Q: What does ML-r2SCAN+rVV10 with HSE06 band edges give for Cr (110)/monolayer Sb<sub>2</sub>Te<sub>3</sub> (remark: this method failed a lab check)?
A: The Schottky barrier height for electrons is -0.23 eV.